Values estimated by a neural network for materials that may not exist (not simulated directly).

With ML-r²SCAN+rVV10 with HSE06 band edges, we obtain for P4/mmm SrNb4O6(001) on Fd-3m Si(110) (remark: this method failed a lab check) a barrier height ΦBn of 0.7 eV.